Q: What does ML-r2SCAN+rVV10 give for the (110) surface of Mo2H10F10N2Np2 (C2/c) (from the bulk band edges)?
A: The ionization energy is 4.72 eV.

Task: estimate the ML-HSE result for an orthorhombic Mg₂PN₃(100) slab (Cmc2₁) (from the bulk band edges).
Answer: ionization energy 4.24 eV